Estimates, from a fitted model

For each compound: ML-estimated formation enthalpy [eV per atom]; ML-estimated shear modulus [GPa]; ML-estimated hardness H [GPa]; ML-estimated atomic volume Ω [Å³]
SrAl10O16, -3.5 117 16.9 9.35
Mg2N3, -0.37 52 5.7 11.42
Sm10Gd3Sb6H8, -1.0 40.5 3.63 21.4
CsYS2, -2.2 27.7 2.13 28.8
YSBr, -2.3 15.5 1.78 28.7
Ti2H6O, -0.68 43.6 5.2 6.78
K4W5O17, -2.3 30.3 3.82 14.85
zinc chromate (ZnCrO4), -1.7 38.0 5.6 12.48
Si2O, -1.1 45.0 10.0 16.45
CdRh, -0.17 55 2.13 16.15
MgS6O13, -1.4 12.5 3.04 15.05
BiPb (No. 191), -0.07 13.0 0.420 31.7
magnesium orthotellurate (Mg3TeO6), -2.5 81 8.8 10.71
Li2SeI6, -0.58 7.2 0.77 34.2
Mg3Zr, -0.06 33.6 1.71 22.1
potassium pentadecaphosphide (KP15), -0.11 14.6 2.96 22.4
LiV3ZnO7, -2.4 41.3 7.5 11.38
BaO6, -0.8 10.2 1.66 15.70
bromine pentoxide (Br2O5), 0.03 11.4 1.58 15.94
La5Fe3O12, -3.0 60 6.1 13.83
Nb3S2, -0.9 71 5.8 17.07
Cu2SnPtSe4, -0.35 23.3 2.11 22.7
Cr3As2F12, -2.4 22.1 3.86 13.64
Ag2NiF6, -1.5 13.8 1.82 13.15